NbZn₃/GaP(110) Schottky junction by ML-r2SCAN with HSE06 band edges (remark: this method failed a lab check) => electron Schottky barrier 1.18 eV
AcOI (Imm2), Ac on I's site by ML-DFT-HSE06 (remark: further charges may be stable) => (+/0) defect level above the top of the valence band 3.32 eV
Tb₃ONSe₂ (No. 12), magnesium replacing terbium (Mg_Tb) by ML-r2SCAN with HSE06 band edges (remark: further charges may be stable; 4f levels left out) => (+/0) defect level above the top of the valence band 0.37 eV
ordered Al₂Se₀.₅S₂.₅ (No. 59) by ML-r2SCAN+rVV10, averaged at 300 K => direction-averaged hole mass 1.00 mₑ
scheelite-structured BaWO₄(001)/Al(111) interface by ML-r2SCAN+rVV10 (remark: this method failed a lab check) => reversible work per unit area to separate the interface into two free surfaces 0.57 J m-2
ζ-Fe2N-structured Mo₂C(101)/Ni(001) interface by ML-r2SCAN+rVV10 (remark: this method failed a lab check) => reversible work per unit area to separate the interface into two free surfaces 4.32 J m-2
antifluorite-structured Na₂O(111)/Rh(001) interface by ML-r2SCAN+rVV10 with HSE06 band edges => electron Schottky barrier 2.52 eV
TlV₂SbO₈ (No. 62), (210) surface plane by ML-DFT-r2SCAN => surface energy per unit area 0.47 J m-2
Ca₂MgBiSb (No. 36) by ML-r2SCAN+rVV10 => effective mass (holes) 0.33 mₑ
La₂ZnHfO₆ (No. 148) by ML-r2SCAN+U and HSE06 => high-frequency dielectric constant ε∞ 4.31
BeCdSn2As4 (I-4), In on Cd's site by ML-DFT-HSE06 (remark: further charges may be stable) => (+/0) defect level above the top of the valence band 0.84 eV
Sr₄As₂Te (No. 62), (001) surface plane by ML-r2SCAN+rVV10 => surface energy per unit area 0.68 J m-2
K₄Zr₆N₅ (No. 6), (001) surface plane by ML-DFT-r2SCAN => work function 2.73 eV
glassy B₈₇P₁₃ by ML-DFT-r2SCAN (remark: a learned potential made the glass) => mass density (ρ) 4.43 g/cm^3
Sr₅La₉CrCu₁₀ (No. 215) by ML-DFT-r2SCAN => plasma frequency 2.29 eV
AgMg2AlTe4 (I-42m), Ag and Mg on each other's sites, charge: 0 by ML-r2SCAN+rVV10 => E_f (close antisite pair) 0.35 eV